Estimated by a model fitted to DFT

Q: What does ML-predicted r2SCAN give for K migration by the vacancy mechanism in Ir (Fm-3m) (fcc, on Ir's site, paired with a vacancy of Ir)?
A: The migration barrier is 2.63 eV.

Q: What does surrogate r2SCAN give for Iᵢ migration in rutile TiO₂ (singly positive)?
A: The migration barrier is 1.14 eV.

Task: estimate the surrogate HSE06 result for Sbᵢ migration in Ge (triply positive).
Answer: migration barrier 1.47 eV

Task: estimate the ML-predicted r2SCAN result for Baᵢ migration in AlAs (doubly positive).
Answer: migration barrier 1.47 eV

Task: estimate the estimated r2SCAN result for I migration by the interstitial mechanism in BN (P63/mmc) (hexagonal, charge +1).
Answer: migration barrier 0.22 eV

Task: estimate the ML-estimated r2SCAN result for Teᵢ migration in hexagonal La₂O₃ (net charge 0).
Answer: migration barrier 0.71 eV

Task: estimate the ML-estimated r2SCAN result for B migration by the interstitial mechanism in GeO2 (P3121) (α-quartz, charge 0).
Answer: migration barrier 1.93 eV

Task: estimate the ML-predicted r2SCAN result for Inᵢ migration in cuprite Cu₂O (singly positive).
Answer: migration barrier 0.42 eV

Q: What does estimated HSE06 give for Nᵢ migration in ZnO (triply positive)?
A: The migration barrier is 1.64 eV.

Task: estimate the ML-predicted r2SCAN result for Nbᵢ migration in zircon-type ZrSiO₄ (triply positive).
Answer: migration barrier 0.56 eV

Q: What does surrogate r2SCAN give for migration of the B_Nb–V_Nb pair in Nb?
A: The migration barrier is 1.17 eV.

Q: What does ML-estimated r2SCAN give for Fᵢ migration in orthorhombic NiSi?
A: The migration barrier is 0.74 eV.